Estimated by a model fitted to DFT

Crystal	Case	Theory	Result
monoclinic HfO2	Ta on Hf's site next to interstitial Li	ML-estimated HSE06	charge-neutral pair binding energy 0.82 eV
bixbyite In2O3	N atom at an interstitial site beside a F interstitial	ML-estimated HSE06	pair binding energy (F_i(-1) + N_i(0) → F_i–N_i(-1)) 0.33 eV